Machine-learning estimates, not calculations

* Pm-3m ScPt3(100) on Fd-3m YPt2(110): ML-estimated r²SCAN+rVV10 work of separation W_sep 3.54 J/m2
* B2 VTc(110) on top of tetragonal InGaAs2(100) [zincblende (110)]: ML-estimated r²SCAN+rVV10 (remark: this method failed a lab check: work of separation) work of separation W_sep 2.86 J/m2
* marcasite-type NiSb2(010) on top of monoclinic As2Te3(001): ML-estimated r²SCAN+rVV10 (remark: this method failed a lab check: work of separation) work of separation W_sep 0.45 J/m2
* R-3m MoB2(10-14) on Pnma CaZrO3(001): ML-estimated r²SCAN+rVV10 (remark: this method failed a lab check: work of separation) work of separation W_sep 1.71 J/m2
* cubic C(110) on top of orthorhombic InOF(101): ML-estimated r²SCAN+rVV10 work of separation W_sep 1.94 J/m2
* δ-Ni2Si(101) on top of cubic RbBr(100): ML-estimated r²SCAN+rVV10 (remark: this method failed a lab check: work of separation) work of separation W_sep 0.53 J/m2
* hexagonal TaSi2(0001) on top of monoclinic MoO2(10-1): ML-estimated r²SCAN+rVV10 work of separation W_sep 2.35 J/m2
* Pnma Pt2Ge3(100) on P-3m1 Ac2O3(0001): ML-estimated r²SCAN+rVV10 (remark: this method failed a lab check: work of separation) work of separation W_sep 1.22 J/m2
* tetragonal Hf3Si2(100) on top of cubic ZrN(100): ML-estimated r²SCAN+rVV10 work of separation W_sep 2.71 J/m2
* hexagonal Hf5Al3N(10-10) on top of TaN(10-11) (P-62m): ML-estimated r²SCAN+rVV10 work of separation W_sep 3.24 J/m2
* L21 Co2MnAl(111) on top of rhombohedral KLaTe2(10-14): ML-estimated r²SCAN+rVV10 (remark: this method failed a lab check: work of separation) work of separation W_sep 1.39 J/m2
* orthorhombic Ag3Sn(001) on top of monoclinic MgWO4(010): ML-estimated r²SCAN+rVV10 (remark: this method failed a lab check: work of separation) work of separation W_sep 0.38 J/m2
* AgMg(110) on BeO(11−20) (wurtzite structure): ML-estimated r²SCAN+rVV10 (remark: this method failed a lab check: a work of adhesion's change between two substrates) work of separation W_sep 0.53 J/m2
* tetragonal CoPt(001) on top of hexagonal PtSb(10-10): ML-estimated r²SCAN+rVV10 work of separation W_sep 2.7 J/m2
* tetragonal Si3Ge(210) [diamond structure (310)] on top of rhombohedral KErS2(10-14): ML-estimated r²SCAN+rVV10 work of separation W_sep 0.82 J/m2
* cubic GaP(111)B on top of trigonal CaMg2As2(0001): ML-estimated r²SCAN+rVV10 work of separation W_sep 1.39 J/m2